Estimates for ideal, clean interfaces

Calculations on a MgGeAs2(110)/AgGaSe2(110) junction with ML-r2SCAN+rVV10 yield a work of separation of 1.18 J/m².
Calculations on a c-BN(110)/BeS(110) junction with ML-r2SCAN+rVV10 yield a work of separation of 1.19 J/m².
Calculations on R32 Ni3Se2(01-12) on Pm-3m SrTl(100) with ML-r2SCAN+rVV10 yield a work of separation of 1.88 J/m².
With ML-r2SCAN+rVV10, we obtain for P63/mmc AuSn(0001) on P43212 SiO2(100) (remark: this method failed a lab check: work of separation) a work of separation of 1.89 J/m².
Calculations on Li(110)/fluorite-type CeO2(111) with ML-r2SCAN+rVV10 (remark: this method failed a lab check: a work of adhesion's change between two substrates) yield a work of separation of 2.08 J/m².
With ML-r2SCAN+rVV10, we obtain for a NbRh3(110)/PrScO3(100) junction (remark: this method failed a lab check: work of separation) a work of separation of 2.37 J/m².
With ML-r2SCAN+rVV10, we obtain for Pnnm PtGe2(101) on Fm-3m NiSi2(110) a work of separation of 1.96 J/m².
With ML-r2SCAN+rVV10, we obtain for Pm-3m LaPd3(111) on Pmmn TaNi3(100) a work of separation of 3.42 J/m².
Calculations on a Bi2SiO5(100)/BiO2(100) junction with ML-r2SCAN+rVV10 yield a work of separation of 1.07 J/m².
Calculations on P63/mmc Zr3Al3C5(0001) on I4/mmm Ba2ZnN2(110) with ML-r2SCAN+rVV10 (remark: this method failed a lab check: work of separation) yield a work of separation of 1.53 J/m².
With ML-r2SCAN+rVV10, we obtain for a Ni3B(010)/SrS(100) junction (remark: this method failed a lab check: work of separation) a work of separation of 1.96 J/m².
Calculations on an Au(100)/Sn(101) junction with ML-r2SCAN+rVV10 yield a work of separation of 1.92 J/m².